Machine-learning estimates, not calculations

| Compound | Space group | Case | Method | Remark | Result |
|---|---|---|---|---|---|
| α-quartz SiO2 | - | Li at a Si site paired with substitutional Sc on the Si sublattice | ML-estimated HSE06 | shallow levels aren't counted | ε(+1/0) − E_V 1.33 eV |
| Hf0.5Zr0.5O2 in hafnia's polar orthorhombic form, with Hf and Zr in alternate (001) planes | - | nearest-neighbor pair of Ti substituting for Hf and C replacing a Hf atom | surrogate HSE06 | shallow levels aren't counted | -5/-6 level relative to the VBM 5.57 eV |
| zinc-blende GaP | - | substitutional Cd on the Ga sublattice paired with a F atom at an interstitial site | ML-HSE06 | shallow levels aren't counted | thermodynamic 0/-2 level above the valence band 0.78 eV |
| rock-salt MgO | - | Ni replacing a Mg atom paired with Sb in place of one Mg atom | surrogate HSE06 | shallow levels aren't counted | position of the -1/-2 level above the VBM 5.8 eV |
| monoclinic HfO2 | P21/c | substitutional B on the Hf sublattice next to Cd in place of one Hf atom | ML-predicted HSE06 | shallow levels aren't counted | transition level above valence band (+1/0) 0.73 eV |
| α-quartz GeO2 | P3121 | nearest-neighbour pair of substitutional Mg on the Ge site and a single Al atom replacing Ge | ML-HSE06 | shallow levels aren't counted | E(-2/-3) − E_VBM 4.3 eV |
| diamond cubic Si | Fd-3m | nearest-neighbor pair of interstitial nitrogen and substitutional silver on the silicon sublattice | surrogate HSE06 | shallow levels aren't counted | +1/0 thermodynamic level (from VBM) 0.21 eV |
| cubic Y2O3 | Ia-3 | nearest-neighbour pair of the H_i defect and Cl at an interstitial site | ML-predicted HSE06 | shallow levels aren't counted | E(+2/+1) − E_VBM 1.78 eV |
| zinc-blende AlAs | F-43m | Re_Al-H_i pair | ML-HSE06 | shallow levels aren't counted | +1/0 charge-state transition energy above the VBM 1.07 eV |
| beta-Ga2O3 | C2/m | Ge on Ga's site next to La on Ga's site | ML-HSE06 | shallow levels aren't counted | +2/+1 thermodynamic level (from VBM) 0.32 eV |
| theta-Al2O3 | C2/m | one H atom in an interstitial position immediately neighbouring In substituting for Al | ML-estimated HSE06 | shallow levels aren't counted | position of the +1/-1 level above the VBM 4.21 eV |
| bulk 2H-WS2 | - | Se_S-O_i complex | ML-estimated HSE06 | shallow levels aren't counted | transition level above valence band (0/-2) 1.19 eV |
| rutile TiO2 | - | Be on Ti's site next to Ca on Ti's site | ML-predicted HSE06 | shallow levels aren't counted | location of ε(0/-1) above the valence band edge 0.67 eV |
| 4H-SiC | - | complex of a vacancy on the silicon site and a K_i interstitial | ML-HSE06 | shallow levels aren't counted | transition level above valence band (+1/0) 0.36 eV |
| B4 ZnO | - | Re on Zn's site next to interstitial Li | surrogate HSE06 | shallow levels aren't counted | location of ε(+2/+1) above the valence band edge 2.46 eV |
| BN | F-43m | extra, interstitial iron atom beside a Fe_B substitution | ML-predicted HSE06 | shallow levels aren't counted | ε(+1/0) − E_V 3.02 eV |
| orthorhombic Si2N2O | - | one Ga atom in place of a host O atom and a single Zr atom replacing Si side by side | ML-estimated HSE06 | shallow levels aren't counted | -1/-2 level relative to the VBM 4.97 eV |
| rutile SnO2 | - | Be on Sn's site next to Mg on Sn's site | ML-estimated HSE06 | shallow levels aren't counted | -2/-3 thermodynamic level (from VBM) 2.16 eV |
| m-ZrO2 | - | single N atom replacing O in the first coordination shell of the Zr monovacancy | surrogate HSE06 | shallow levels aren't counted | transition level above valence band (+1/0) 2.49 eV |
| hafnon, HfSiO4 | - | molybdenum atom occupying a silicon site paired with interstitial chlorine | ML-predicted HSE06 | shallow levels aren't counted | thermodynamic -1/-2 level above the valence band 6.06 eV |
| zinc-blende GaAs | F-43m | fluorine in place of one arsenic atom beside a beryllium atom occupying a gallium site | ML-HSE06 | shallow levels aren't counted | ε(+1/-1) referenced to the valence band edge 0.99 eV |
| cubic CeO2 | - | Ca on Ce's site next to interstitial Cr | ML-estimated HSE06 | shallow levels aren't counted | 0/-1 thermodynamic level (from VBM) 2.87 eV |
| wurtzite GaN | P63mc | interstitial N and a single Cl atom replacing N on neighbouring sites | surrogate HSE06 | shallow levels aren't counted | position of the +3/+1 level above the VBM 0.26 eV |
| cubic CdTe | - | substitutional Sb on the Cd site as a nearest neighbour of a vacant Cd site | estimated HSE06 | shallow levels aren't counted | +1/-1 thermodynamic level (from VBM) 0.35 eV |